Machine-learning estimates, not calculations

compound; symmetry; case; method; remark; result
zircon (O4SiZr); -; vacancy–tungsten defect pair (VSi–WSi); ML-estimated HSE06; -; binding energy (positive if they attract) (W_Si(0) + v_Si(-4) → W_Si–v_Si(-4)) 0.33 eV
monoclinic O2Zr; -; titanium–barium defect pair (TiZr–BaZr); estimated HSE06; shallow levels aren't counted; transition level below conduction band (-2/-3) 0.83 eV
zinc-blende InP; F-43m; N on P's site next to Na on In's site; estimated HSE06; shallow levels aren't counted; transition level above valence band (0/-1) 0.23 eV
HfO4Zr; Pc; vacancy–nitrogen defect pair (VHf–NO), an ordered alloy; ML-estimated HSE06; shallow levels aren't counted; transition level above valence band (0/-1) 2.72 eV